Neural-network predictions for materials that may not exist (not calculations)

ML-r2SCAN+U predicts that Gd3MoO7 (P212121) has a shear modulus of elasticity of 66 GPa.
ML-r2SCAN+rVV10 with HSE06 band edges predicts that CaZnF$_{4}$(101) [I4$_{1}$/a] covered by Y$_{2}$BiO$_{2}$(103) [I4/mmm] (remark: this method failed a lab check) has an electron injection barrier of 1.29 eV.
ML-r2SCAN predicts that Ag3Sn on Cd2SeTe(110) has an interfacial energy γ of 0.51 J/m^2.
ML-r2SCAN+rVV10 gives melt-quenched amorphous W$_{18}$Te$_{68}$H$_{14}$ (at.%, 2.355 g/cm3) (remark: a learned potential made the glass) a formation energy per atom of 0.13 eV/atom.
ML-r2SCAN predicts that trigonal Ag$_{2}$AuFeO$_{4}$ (P$\bar{3}$m1) has a shear modulus of elasticity of 28.5 GPa.
ML-r2SCAN predicts that a (110) slab of cubic MnRu$_{2}$Zn (Fm$\bar{3}$m) has a surface energy σ of 2.32 J/m^2.
ML-r2SCAN+rVV10 gives Zr13MnZnSnS28 (P4/mmm) a formation energy from the elements of -1.64 eV/atom.
ML-r2SCAN+rVV10 with HSE06 band edges predicts that AlInP$_{2}$(100) [P$\bar{4}$m2] [zincblende (110)] covered by Ga(111) [Cmce] (remark: this method failed a lab check) has an electron injection barrier of 1.14 eV.
ML-r2SCAN gives rhombohedral AgBa$_{3}$O$_{6}$Sb (R$\bar{3}$c) a m$_{h}$ of 4.3 m0.
ML-r2SCAN gives the GaP(100)–PtAl$_{2}$ interface an interfacial energy γ of 1.06 J/m^2.
ML-r2SCAN+rVV10 predicts that triclinic Al$_{2}$Ca$_{3}$PSb$_{3}$ (P1) has a predicted energy gap of 0.93 eV.
ML-r2SCAN+rVV10 with HSE06 band edges predicts that a film of Cs$_{2}$P$_{3}$(111) [Fmmm] on WS$_{2}$(0001) [P6$_{3}$/mmc] has an E$_{v}$(film) - E$_{v}$(substrate) of 1.09 eV.